Learned estimates of DFT results for possibly hypothetical materials (not calculations)

ML-r2SCAN+rVV10 run on Cu(001) on a polar orthorhombic hafnia-structured ZrO2(210) substrate (remark: this method failed a lab check) finished: reversible work per unit area to separate the interface into two free surfaces = 1.19 J/m2
ML-r2SCAN+rVV10 run on Rb(NH3)2I in C2/c finished: CBM effective mass = 0.39 m0
ML-r2SCAN+rVV10 run on I4/mmm Ba2HfS4(101) on P-3m1 CaZn2As2(0001) (remark: this method failed a lab check) finished: work per unit area to separate the interface into two free surfaces = 0.69 J/m2
ML-r²SCAN run on Sn3HgV4Se14 in R-3m finished: G = 17.5 GPa
ML-r²SCAN run on CsMn12V9SnBi13 in P-4m2 finished: compression modulus = 35.0 GPa
an ML model of a dielectric-dependent hybrid with spin–orbit coupling run on interface of SrZrO3 with BaxSr1−xHfO3 (x = 0.5) (substrate: SrZrO3(001)) (remark: this method failed a lab check) finished: valence-band offset (SrZrO3 minus Ba0.5Sr0.5HfO3) = -0.04 eV
ML-r²SCAN run on Y4Sc4Zn2Se5S in Immm finished: unscreened plasma frequency ωp from the r²SCAN functional = 2.73 eV
ML-r2SCAN+rVV10 run on amorphous 59Al2O3·21Nb2O5·20Sc2O3 (remark: a learned potential made the glass) finished: ρ = 3.80 g/cm3
ML-r2SCAN with HSE06 band edges run on Ca3YRhO6 in R-3c, Na on Rh's site, in the growth that favours it most (remark: further charges may be stable) finished: formation energy (EF = Eg/2) = -0.24 eV
ML-r²SCAN run on Mn8Si2B3 in Pmmn finished: G = 119 GPa
ML-r2SCAN+U and HSE06 run on MgCoSi2O6 in C2/c finished: high-frequency relative permittivity = 2.93
ML-HSE06 run on Mg7W3Mo3(OH)2N12 in P3m1 finished: estimated band gap = 1.07 eV
ML-r2SCAN and r2SCAN+rVV10 run on Ba4SbPO in I4mm finished: static k value = 29.3
ML-r2SCAN+rVV10 run on 1L PdS2 on a VSe2 electrode finished: unrelaxed separation energy per unit area = 0.30 J/m2
ML-r2SCAN+rVV10 run on GeTe(100) (Fm-3m)/LiAlGe(110) (F-43m) interface (remark: this method failed a lab check) finished: work per unit area to separate the interface into two free surfaces = 0.93 J/m2
ML-HSE06 run on Li2MgSe2 in P-3m1 finished: estimated band gap = 3.80 eV